Formula  Space group  System  Functional  Remark  Result
Sc4LaTiIr2  R-3m, No. 166  -  ML-r²SCAN  -  bulk modulus 85 GPa
Nb  Im-3m  dilute Rh solute  ML-r²SCAN  -  heat of solution from its element -1.41 eV
amorphous Al58Si37Ta5 oxide  -  -  an ML model of a learned potential  -  density 2.89 g/cm³
Hf3Pt4Ru2  Cccm  (101) surface  ML-r2SCAN+rVV10  -  work function 4.53 eV
Ni3TiTe2Ca2  Cmm2  -  ML-HSE06  -  estimated band gap 0.00 eV
monoclinic NbSb2(001)/hexagonal Mg3BN3(10-12) interface  -  -  ML-r2SCAN+rVV10 with HSE06 band edges  this method failed a lab check  electron barrier 0.47 eV
R-3m RbTmS2(0001) on Pnma Ca2Si(001)  -  -  ML-r2SCAN+rVV10 with HSE06 band edges  4f levels left out  valence offset (film less substrate) -1.17 eV
bilayer of VS3  -  -  ML-r2SCAN+rVV10  this method failed a lab check  work of separation 0.343 J/m²
Ir3V(010)  Cmcm, No. 63  -  ML-r²SCAN  -  work function 5.08 eV
MgZnSi  Pnma  (001) surface  ML-r²SCAN  -  work function 3.84 eV
monolayer α-In2Se3 (tetrahedral In down) on PdBi2  -  -  ML-r2SCAN+rVV10 with HSE06 band edges  this method failed a lab check  electron barrier 0.13 eV
Lu on GaSb(110)  -  -  ML-r²SCAN  -  interface energy -2.16 J/m²